Q: What does ML-r²SCAN give for B2 AlMo?
A: The lowest plasmon energy is 20.1 eV.

Q: What does ML-r²SCAN give for hexagonal Cu6ZnAl in P-6m2?
A: The lowest plasmon energy is 12.9 eV.

Q: What does ML-r²SCAN give for monoclinic Ba3SrAg4Au7 in P2/m?
A: The lowest plasmon energy is 8.0 eV.

Task: estimate the ML-r²SCAN result for tetragonal LaY2InP in P4/mmm.
Answer: lowest plasmon energy 11.8 eV

Task: estimate the ML-r²SCAN result for hexagonal ErHfN2 in P6_3/mmc.
Answer: lowest plasmon energy 3.8 eV

Task: estimate the ML-r2SCAN+rVV10 result for monoclinic BaTcNiAu2 in P2/m.
Answer: lowest plasmon energy 9.8 eV

Task: estimate the ML-r²SCAN result for orthorhombic Ca3Zr2Zn3Ga6 in Pmmm.
Answer: lowest plasmon energy 13.7 eV

Q: What does ML-r²SCAN give for rhombohedral TiCr2W2 in R-3m?
A: The lowest plasmon energy is 12.3 eV.

Q: What does ML-r²SCAN give for hexagonal Hf6AuAs2 in P-62m?
A: The lowest plasmon energy is 18.2 eV.

Task: estimate the ML-r²SCAN result for Sr2RhAu3 in Pmm2.
Answer: lowest plasmon energy 8.2 eV

Q: What does ML-r²SCAN give for orthorhombic Yb2Ni7P4 in Pmn2_1?
A: The lowest plasmon energy is 19.0 eV.

Task: estimate the ML-r²SCAN result for monoclinic Ba3Ru2P4 in P2_1.
Answer: lowest plasmon energy 12.4 eV

Task: estimate the ML-r²SCAN result for rhombohedral CaPd4AuGe2 in R-3m.
Answer: lowest plasmon energy 12.7 eV

Task: estimate the ML-r²SCAN result for orthorhombic HfPd6In5 in Cmmm.
Answer: lowest plasmon energy 12.1 eV

Q: What does ML-r²SCAN give for orthorhombic NiRh4Ga3 in Pmmm?
A: The lowest plasmon energy is 19.5 eV.

Q: What does ML-r²SCAN give for Mo2Fe3Al in P63/mmc?
A: The lowest plasmon energy is 19.4 eV.

Q: What does ML-r²SCAN give for tetragonal Sc4CuAl3 in I4/mmm?
A: The lowest plasmon energy is 14.1 eV.

Task: estimate the ML-r²SCAN result for hexagonal Sc2Ti3Sn3 in P6_3/mcm.
Answer: lowest plasmon energy 15.7 eV

Task: estimate the ML-r2SCAN+rVV10 result for tetragonal PdThI in P4_2/mmc.
Answer: lowest plasmon energy 11.2 eV

Task: estimate the ML-r²SCAN result for Zn5GaP3 in P63/mcm.
Answer: lowest plasmon energy 15.7 eV

Task: estimate the ML-r²SCAN result for MgNbS2 in R-3m.
Answer: lowest plasmon energy 12.5 eV

Q: What does ML-r2SCAN+rVV10 give for triclinic Sr3SiGe2Sb6 in P1?
A: The lowest plasmon energy is 13.4 eV.

Task: estimate the ML-r²SCAN result for monoclinic Gd3Ni2Sn4 in C2/m.
Answer: lowest plasmon energy 14.0 eV

Q: What does ML-r²SCAN give for orthorhombic RhRuIn2 in Pmmm?
A: The lowest plasmon energy is 14.6 eV.

Task: estimate the ML-r²SCAN result for Cu3Ni2Co in Cmmm.
Answer: lowest plasmon energy 10.5 eV

Task: estimate the ML-r²SCAN result for tetragonal ZrPt5In4 in P4/mmm.
Answer: lowest plasmon energy 12.6 eV

Task: estimate the ML-r²SCAN result for orthorhombic LaYRu2Si4 in Amm2.
Answer: lowest plasmon energy 16.6 eV

Task: estimate the ML-r2SCAN+rVV10 result for monoclinic Sb4As3Se in Pm.
Answer: lowest plasmon energy 16.8 eV

Q: What does ML-r²SCAN give for trigonal BaAg3Pd in P-3m1?
A: The lowest plasmon energy is 7.2 eV.

Task: estimate the ML-r²SCAN result for Sc2AlZn2 in R3m.
Answer: lowest plasmon energy 13.9 eV

Task: estimate the ML-r²SCAN result for orthorhombic La2Pt4Sc3 in Cmce.
Answer: lowest plasmon energy 12.1 eV

Q: What does ML-r2SCAN+rVV10 give for monoclinic Hf2PTe2 in P2_1/m?
A: The lowest plasmon energy is 18.6 eV.